Estimates for ideal, clean interfaces

Task: estimate the ML-r2SCAN+rVV10 result for the tetragonal TiGa₃(001)/orthorhombic HfSi(210) interface.
Answer: work per unit area to separate the interface into two free surfaces 3 J/m2

Task: estimate the ML-r2SCAN+rVV10 result for a film of Y(0001) on Sr-terminated SrHfO₃(101) (remark: this method failed a lab check: a work of adhesion's change between two substrates).
Answer: reversible work per unit area to separate the interface into two free surfaces 1.4 J/m2